{"compound": "BiHg2Rb4Sn", "space_group": "Amm2, #38", "method": "ML-r2SCAN+rVV10", "mean electron effective mass [electron masses]": 0.6}
{"compound": "KLuMgO3", "space_group": "Cmcm, #63", "method": "ML-r2SCAN+U", "mean electron effective mass [electron masses]": 0.4}
{"compound": "Cs2GeS3", "space_group": "C2/m, #12", "method": "ML-r2SCAN+rVV10", "mean electron effective mass [electron masses]": 1.5}
{"compound": "As2CsO8Sb", "space_group": "P-3, #147", "method": "ML-r2SCAN", "mean electron effective mass [electron masses]": 0.7}